Si$_3$C$_{13}$ [P2], neutral silicon vacancy ($\mathrm{V_{Si}}$), at the Si-rich extreme by ML-DFT (r2SCAN) => ΔE$_f$ 1.7 eV